Estimated by a model fitted to DFT

Formula & Functional & Remark & Work of separation [J/m²] \\
\hline
TiGe₂(010) deposited on PtSe₂(0001) & surrogate r2SCAN+rVV10 & - & 0.6 \\
P-3m1 NiTe2(0001) on Pnma HfSi(001) & surrogate r2SCAN+rVV10 & - & 1.57 \\
P21212 Pd7Se4(010) on F-43m TiNiSn(110) & surrogate r2SCAN+rVV10 & this method failed a lab check: work of separation & 2.89 \\
Pt₃Si(101̄) deposited on LaRu₂(100) & surrogate r2SCAN+rVV10 & - & 3.73 \\
P63/mmc Ti(0001) on P63/mmc Sr(10-11) & surrogate r2SCAN+rVV10 & - & 1.81 \\
HoTl(100) deposited on Bi₂TeO₆(010) & surrogate r2SCAN+rVV10 & this method failed a lab check: work of separation & 5.27 \\
CoGa(110) deposited on MoP(101̄0) & surrogate r2SCAN+rVV10 & - & 2.68 \\
Fm-3m Al(110) on Im-3m Fe(110) & surrogate r2SCAN+rVV10 & - & 3.63 \\
YB₄(100) deposited on PtTe₂(0001) & surrogate r2SCAN+rVV10 & - & 1.5 \\
TaB(111) deposited on TaNi₂(001) & surrogate r2SCAN+rVV10 & - & 4.8 \\
Zr₃AlN(010) deposited on GdSb(100) & surrogate r2SCAN+rVV10 & - & 2.66 \\
InTaO₄(110) deposited on Cs₂PtC₂(101̄0) & surrogate r2SCAN+rVV10 & - & 0.89 \\